Estimated by a model fitted to DFT

Q: What does ML-r²SCAN+rVV10 give for a film of Sc5Ge3(0001) on Ga2Te5(100) (remark: this method failed a lab check: work of separation)?
A: The ideal work of separation is 2.51 J/m^2.

Task: estimate the ML-r²SCAN+rVV10 result for a film of Co2FeSi(110) on Ag2O(110) (remark: this method failed a lab check: work of separation).
Answer: ideal work of separation 2.06 J/m^2

Task: estimate the ML-r²SCAN+rVV10 result for Ga(010) on Na2O(110) (antifluorite structure) (remark: this method failed a lab check: a work of adhesion's change between two substrates).
Answer: ideal work of separation 1.21 J/m^2

Q: What does ML-r²SCAN+rVV10 give for a film of ZrRu(100) on TiCoSb(110) (remark: this method failed a lab check: work of separation)?
A: The ideal work of separation is 3.58 J/m^2.